These calculated values have been blurred a little, so none is exact.

Approximate r2SCAN+rVV10 predicts the W_sep for Fm-3m SrCl2(110) on Fddd SrN6(011) to be 0.59 J m⁻².
Next is the Mn impurity in Ti at T = 400 K, where approximate DFT (r2SCAN) puts the lowest site segregation energy ΔE_seg at about -0.29 eV.
For the nitrogen-magnesium pair (NO–MgSi) in quartz (silica) (P3221) (remark: Mg_Si–N_O can rearrange into a lower defect), we find the approximate DFT (r2SCAN) complex binding energy for (Mg_Si–N_O)′ from Mg_Si′ + N_O× (positive = bound) to be 1.2 eV.
Turning to the Ag impurity in Al at T = 450 K, the approximate DFT (r2SCAN) free energy of grain boundary segregation amounts to -0.26 eV.
The approximate r2SCAN+rVV10 with HSE06 band edges functional places the hole barrier from the bottom layer into the top layer for Bi2Se3 on SnS (remark: unreliable, as it has next to no gap; this method failed a lab check: barrier for holes) at about 0.5 eV.
In the approximate HSE06 + SOC description of the interface of ZnxMg1−xSe (x = 0.1875) with ZnTe on a (001) InP substrate, the hole barrier from the first layer into the second layer is about -1.8 eV.
Within the approximate r2SCAN with HSE06 band edges approximation, the n-type barrier height for the Mo3P/Si(111) metal-semiconductor junction (remark: this method failed its lab check) takes the value about 0.08 eV.
Our approximate DFT (r2SCAN) estimate of the charge-state transition level (3+/2+) referenced to the VBM for F on O's site next to a vacancy of O in HfO2 (Pca21) is about 3.0 eV.
The short answer is that the approximate r2SCAN+rVV10 with HSE06 band edges hole barrier from the bottom layer into the top layer for CaI2/WSe2 bilayer (remark: this method failed a lab check: barrier for holes) is about 1.97 eV.
Question: For V_Cu-mediated W_Cu diffusion in fcc copper (Fm-3m), what is the dopant–vacancy binding energy (positive for a bound pair) in approximate DFT (r2SCAN)? Answer: 0.1 eV.
The value we adopt for the approximate DFT (r2SCAN) upper bound on the 3D migration barrier of He_i migration in β-gallium oxide (C2/m, q = 0) is 1.9 eV.
Approximate DFT (r2SCAN) minimum energy found with respect to the nearest pair for charge +2 and defect–defect distance 5.36 Å for the fluorine-fluorine pair (FO–FO) in rhombohedral lanthanum aluminate: -0.11 eV.
Note on the vacancy-zinc pair (VO–ZnSn) in cassiterite (tin dioxide): complex binding energy for neutral defects (positive = bound) with approximate hybrid DFT (HSE06) is about 5.4 eV.
This section concerns BN on In2Se3-oct, whose electron barrier from the bottom layer into the top layer in approximate r2SCAN+rVV10 with HSE06 band edges is about 3.95 eV.
System: Bi in place of Ge or Si at the interface of Ge on Si0.25Ge0.75(001) (1.59×10¹⁴ per cm²) (remark: the alloy is an ordered stand-in); functional: approximate hybrid DFT (HSE06); energy change on moving the impurity from the main interface site to the Ge site in the bulk of Si0.25Ge0.75: about 0.06 eV.
This section concerns C_Ge or C_Si at the Si0.5Ge0.5/Ge(001) heterointerface (2D concentration of 1.55×10¹⁴ atoms per cm²) (remark: the alloy is an ordered stand-in), whose energy to move the dopant from the germanium interior to the Si0.5Ge0.5 interior in approximate hybrid DFT (HSE06) is -0.24 eV.
For the complex binding energy for neutral defects (positive = bound) of F on N's site next to Sn on Ga's site in wurtzite GaN (P63mc), approximate hybrid DFT (HSE06) yields 1.76 eV.
